# Learned estimates of DFT results for possibly hypothetical materials

At the ML-r²SCAN level, PtTc2Mn (P-6m2, no. 187) shows a Fermi-level density of states of 0.68 per eV per atom.